Machine-learning estimates, not calculations

Formula  Method  Remark  Interfacial work of separation [J m⁻²]
Pm-3m TmAu(110) on Pnma Co2Si(101)  ML-estimated r²SCAN+rVV10  -  3.4
Li3N (10-10)/CsAuCl3 (001) interface  ML-estimated r²SCAN+rVV10  -  0.6
Ti3AlC (100)/InSe (0001) [P-6m2] interface  ML-estimated r²SCAN+rVV10  this method failed a lab check: work of separation  1.6
CoSi2 (111)/Li (110) interface  ML-estimated r²SCAN+rVV10  -  2.3